Machine-learning estimates, not calculations

Compound; Symmetry; Case; Theory; Remark; Result
4H-SiC; -; B_Si substitution beside Ag substituting for Si; estimated HSE06; -; binding energy (positive if they attract) (Fermi level at the conduction band's bottom) -1.06 eV
monoclinic ZrO2; -; Zn_Zr substitution next to an extra, interstitial hydrogen atom; surrogate HSE06; -; binding energy, neutral complex from neutral partners 4.68 eV
monoclinic HfO2; -; Br occupying one O site and a single N atom replacing O side by side; ML-estimated HSE06; shallow levels aren't counted; E(+6/+5) − E_VBM 0.55 eV
Al2O3; R-3c; Fe interstitial in charge state +4, corundum; ML-estimated HSE06; -; migration barrier 4.11 eV
diamond cubic Si; Fd-3m; Na_i interstitial beside an extra, interstitial C atom; estimated HSE06; -; binding energy (attraction positive) for C_i(-1) + Na_i(+1) + e⁻ → C_i–Na_i(-1) 1.12 eV